| Formula | Space group | Theory | λ at the reflectance dip [nm] |
|---|---|---|---|
| Sr-Pd-Au-In compound Sr2PdAuIn4 | Amm2 | ML-DFT-r2SCAN | 659 |
| BaNiGe2 (barium nickel germanide) | Cmcm | ML-DFT-r2SCAN | 471 |
| Ti-Nb-Ir compound Ti2NbIr | Fm-3m | ML-DFT-r2SCAN | 529 |
| Rh2AlSi2 (rhodium aluminum silicide) | P-3m1 | ML-DFT-r2SCAN | 572 |